Surrogate-model predictions

Crystal	Functional	Remark	Work of separation [J/m²]
I4/mmm Gd2BiO2(103) on C2/m Zn2V2O7(110)	ML-estimated r2SCAN+rVV10	this method failed a lab check: work of separation	1.6